A fitted model's guesses for materials that may not exist

[an ML model of a dielectric-dependent hybrid + SOC] BaTi0.5Ge0.5O3/Ba0.5Sr0.5TiO3 heterojunction on a (001) SrHfO3 substrate (remark: this method failed a lab check): electron barrier from the first layer into the second = -0.61 eV